Machine-learning estimates, not calculations

- monoclinic HfO2, Nb atom occupying a Hf site paired with Nb substituting for Hf: ML-HSE06 reaction energy gain for Nb_Hf(0) + Nb_Hf(+1) → Nb_Hf–Nb_Hf(+1) 0.11 eV
- diamond (C), V_C vacancy paired with a Li_i interstitial: estimated HSE06 binding energy (positive if they attract) (Fermi level at the conduction band's bottom) 6.47 eV
- wurtzite GaN, extra Fe atom between lattice sites and an interstitial Be atom side by side: estimated HSE06 pair binding energy at total charge +2 0.41 eV
- w-AlN, Sn on Al's site next to interstitial K: surrogate HSE06 (remark: shallow levels aren't counted) energy of the -1/-2 transition above the valence band top 5.49 eV
- cubic Sc2O3 (Ia-3), 1NN complex of one N atom in place of a host O atom with Be on the Sc sublattice: surrogate HSE06 charge-neutral pair binding energy 2.09 eV
- HfZrO4 (Pc), Fe_Hf-Sr_Hf pair, an ordered alloy: estimated HSE06 (remark: shallow levels aren't counted) location of ε(+1/0) above the valence band edge 0.65 eV
- alpha-Al2O3 (R-3c), V_Al defect paired with As at a site normally held by O at nearest-neighbour distance: estimated HSE06 (remark: shallow levels aren't counted) -1/-2 thermodynamic level (from VBM) 3.22 eV
- SiO2 (P3221), N on interstitial sites with charge +1, α-quartz: surrogate r2SCAN diffusion barrier 1.51 eV
- SiC, H_C-V_C pair with charge -1, 3C: surrogate r2SCAN activation energy for migration 3.15 eV
- silicon, nearest-neighbor pair of an extra, interstitial nitrogen atom and boron in place of one silicon atom: ML-estimated HSE06 binding energy, neutral complex from neutral partners 1.73 eV
- bulk hexagonal BN, single Cr interstitial with S at a site normally held by N as its nearest neighbour: ML-predicted HSE06 binding energy for S_N(+1) + Cr_i(+1) → S_N–Cr_i(+2) -1.1 eV
- GeO2 (P42/mnm), Al interstitial in charge state +1, rutile: ML-estimated r2SCAN rate-limiting migration barrier 1.15 eV
- zinc-blende GaP, As_Ga-Li_i pair: ML-predicted HSE06 (remark: shallow levels aren't counted) +2/+1 level, VBM-referenced 0.57 eV
- InP (F-43m), interstitial rhenium diffusion, zinc-blende, charge +3: ML-predicted r2SCAN diffusion barrier 1.45 eV
- Y2O3 (Ia-3), Cu interstitial carrying total charge +2, bixbyite: estimated r2SCAN migration energy 0.89 eV
- InGaZnO4 (P2/m), vanadium migration by the interstitial mechanism, ordered crystalline, charge +5: estimated DFT-r2SCAN migration barrier 1.6 eV
- germanium, Ga at a site normally held by Ge immediately neighbouring the Na-on-Ge substitution: ML-estimated HSE06 fixed-charge binding energy (q = -2) 0.26 eV
- sinoite (Si2N2O), As on N's site next to Cl on N's site: estimated HSE06 binding energy of the complex formed via As_N(0) + Cl_N(+2) → As_N–Cl_N(+2) 0.27 eV
- TiSi2 (Fddd), vacancy-mediated Al diffusion, C54, on Si's site, paired with a vacancy of Si: ML-predicted r2SCAN migration barrier 1.1 eV
- Cu2O, P interstitial, q = +3, cuprite: ML-estimated HSE06 kinetic barrier to long-range diffusion 1.17 eV
- ZrO2 (P21/c), vacancy-mediated S_O (V_O partner) carrying total charge -2, monoclinic: surrogate HSE06 kinetic barrier to long-range diffusion 3.09 eV
- rutile SnO2, Fe_Sn-V_Sn pair: ML-estimated HSE06 (remark: shallow levels aren't counted) ε(0/-1) above the valence band maximum 1.86 eV
- zinc-blende ZnSe (F-43m), nearest-neighbor pair of interstitial H and Hf on the Zn site: ML-HSE06 binding energy (positive if they attract) (between neutral defects) 1.96 eV
- ZnS, W_Zn + V_Zn complex [-2], zinc-blende: ML-estimated HSE06 activation energy for migration 1.92 eV